Estimates, from a fitted model

# ML-estimated formation enthalpy [eV/at.]; ML-estimated incompressibility [gigapascals]; ML-estimated volume per atom [Å³]; ML-estimated Debye temperature [K]; ML-estimated highest phonon frequency [cm⁻¹]
GaRh2 (P42/mnm): -0.48 210 13.77 334 261
Pd3Ge: -0.49 180 14.40 297 231
La2ErAs3: -1.6 80 26.9 278 196
EuAl5: -0.27 59 21.2 363 358
AgH3F4: -1.5 25 10.89 203 1940
HoErN2: -2.0 180 14.28 477 440
STa3: -0.53 220 16.55 276 404
Rh2Sc: -0.66 180 16.02 347 287
iron(III) iodide: -0.30 13 35.6 120 214
Ga3Tm2Co6Pt5: -0.55 170 14.74 271 277
Nd2Zn3Ga2Co6O18: -2.0 180 10.23 469 682
Mn3S4: -0.9 54 18.64 318 353
Ag3CoSe2: -0.15 65 19.24 166 215
Nb0.0552V0.8648Sb0.92O4 (No. 136): -2.1 150 11.17 563 886
MgSb (Pbca): -0.37 42 27.2 248 247
IrCd2O4: -1.1 170 12.45 313 649
Ge6SeO8: -1.6 48 15.45 303 784
CaB2Se4: -0.76 39 21.2 243 739
CaO4F2: -1.7 28 13.86 312 1175
thallium(III) sulfide (No. 36): -0.23 24 25.8 143 389
BrO: -0.07 9 22.1 139 718
YbRhO3: -2.3 200 11.06 395 620
Pd2.728Au0.4Sn0.6976Al0.1744: -0.46 160 15.71 254 248
Cs2Mo3O8: -2.1 56 17.69 282 858
ClEu3O4: -3.3 110 16.18 315 471
V12MoO33: -2.3 75 12.97 456 1033
Sc6SiSe5: -1.7 80 20.3 355 334
Eu2Hf7Cd2O18: -3.5 160 12.84 376 744
Ni5Sn: -0.15 180 12.20 364 275
MnRuO4 (No. 12): -1.5 200 10.26 545 731
Y2Ga: -0.56 60 26.3 276 186
Rb4CdF6: -2.8 31 20.4 227 321